Machine-learning estimates for materials that may not exist (not simulated directly)

Formula, Space group, System, Method, Remark, Result
AlTlF6, R-3, interstitial F, ML-r2SCAN with HSE06 band edges, further charges may be stable, (0/-1) acceptor level above the valence band 2.81 eV
Al₄LuCaNO₇, No. 29, -, ML-HSE06, -, estimated band-gap energy 4.86 eV
Ir2HfAl, I4/mmm, (112) surface, an ML model of the study of adsorption in HSE06+D4 (starting from r2SCAN's structures), -, S adsorption energy (HSE06+D4) -2.25 eV
Al₂SiTe(210) surface, No. 115, -, "ML-BEEF-vdW, on RPBE's structures", -, adsorption energy ΔE_H calculated with the BEEF-vdW functional -0.22 eV